Estimates for ideal, clean interfaces

Ba₃MgNb₂O₉(101̄2) (P3̄m1)/CdS(110) (F4̄3m) junction; estimated r²SCAN+rVV10; work of separation: 0.81 J/m²
HoTl(111) (Pm3̄m)/Mg₂Sn(111) (Fm3̄m) junction; estimated r²SCAN+rVV10 (remark: this method failed a lab check: work of separation); work of separation: 1.4 J/m²
NbIr₃(110) (Pm3̄m)/TaN(101̄1) (P6̄m2) junction; estimated r²SCAN+rVV10; work of separation: 5.54 J/m²
BiFeO₃(112̄0) (R3c)/Zn₃Mo₂O₉(001) (P2₁/m) junction; estimated r²SCAN+rVV10; work of separation: 0.96 J/m²
Pm-3m FeRh(100) on Fd-3m LiZn(111); estimated r²SCAN+rVV10; work of separation: 2.49 J/m²
Pd₃Te₂(010) (Cmcm)/Cu(111) (Fm3̄m) junction; estimated r²SCAN+rVV10; work of separation: 2.18 J/m²
W(110) (Im3̄m)/Ti₃Ge(101) (I4̄) junction; estimated r²SCAN+rVV10; work of separation: 4.53 J/m²
PdS(001) (P4₂/m)/Ca₄As₂O(001) (I4/mmm) junction; estimated r²SCAN+rVV10; work of separation: 1.72 J/m²
P213 PdGa(100) on P-3m1 Pr2O2S(0001); estimated r²SCAN+rVV10 (remark: this method failed a lab check: work of separation); work of separation: 0.97 J/m²
BaPbO₃(121) (Imma)/NiO(100) (Fm3̄m) junction; estimated r²SCAN+rVV10; work of separation: 1.16 J/m²
NiTe₂(0001) (P3̄m1)/TiSb₂(101) (I4/mcm) junction; estimated r²SCAN+rVV10; work of separation: 0.86 J/m²
Cu(100) (Fm3̄m)/PtS₂(0001) (P3̄m1) junction; estimated r²SCAN+rVV10 (remark: this method failed a lab check: work of separation); work of separation: 1.47 J/m²
Al(111) (Fm3̄m)/SrAg₅(112̄1) (P6/mmm) junction; estimated r²SCAN+rVV10; work of separation: 1.83 J/m²
In₂O₃(100) (Ia3̄)/Ba₂HfS₄(001) (I4/mmm) junction; estimated r²SCAN+rVV10; work of separation: 1.17 J/m²
Ta₅Si₃(101) (I4/mcm)/HfO₂(011) (Pbca) junction; estimated r²SCAN+rVV10 (remark: this method failed a lab check: work of separation); work of separation: 2.35 J/m²
HoMg(110) (Pm3̄m)/NaScO₂(101̄4) (R3̄m) junction; estimated r²SCAN+rVV10 (remark: this method failed a lab check: work of separation); work of separation: 1.12 J/m²
FeNi₃(111) (Pm3̄m)/Mg(0001) (P6₃/mmc) junction; estimated r²SCAN+rVV10; work of separation: 2.8 J/m²
Hf₂S(0001) (P6₃/mmc)/YIr₂(100) (Fd3̄m) junction; estimated r²SCAN+rVV10; work of separation: 4.54 J/m²
BAs(110) (F4̄3m)/Co₃O₄(110) (Fd3̄m) junction; estimated r²SCAN+rVV10; work of separation: 2.01 J/m²
Fm-3m Mg2Sn(111) on P42/mnm MgF2(101); estimated r²SCAN+rVV10; work of separation: 0.51 J/m²
MnSb(101̄1) (P6₃/mmc)/LaCuO₂(011̄2) (R3̄m) junction; estimated r²SCAN+rVV10 (remark: this method failed a lab check: work of separation); work of separation: 1 J/m²
ScPd₃(110) (Pm3̄m)/Sr(101̄1) (P6₃/mmc) junction; estimated r²SCAN+rVV10; work of separation: 2.68 J/m²
Fm-3m Al(110) on Im-3m Na(110); estimated r²SCAN+rVV10; work of separation: 0.94 J/m²
Sb₂Te(0001) (P3̄m1)/Cr(100) (Im3̄m) junction; estimated r²SCAN+rVV10; work of separation: 1.82 J/m²